Estimated by a model fitted to DFT

1. 4H-silicon carbide (P63mc), Hf replacing C next to a vanadium interstitial: ML-estimated HSE06 hybrid DFT binding energy (positive if they attract) (Hf_C(0) + vanadium_i(0) → Hf_C–vanadium_i(0)) 0.95 eV
2. ZrO2 (P21/c), Na migration by the interstitial mechanism, monoclinic, charge +1: ML-r2SCAN meta-GGA migration barrier 2.03 eV
3. hafnium oxide (HfO2) (Pca21), Re-N pair (Re_Hf–N_i): estimated HSE06 hybrid DFT binding energy (positive if they attract) (Fermi level at the host's own trapped hole's level) -1.99 eV
4. gallium nitride (GaN), Lu-P pair (Lu_Ga–P_N): ML-estimated HSE06 hybrid DFT binding energy (positive if they attract) (between neutral defects) -0.41 eV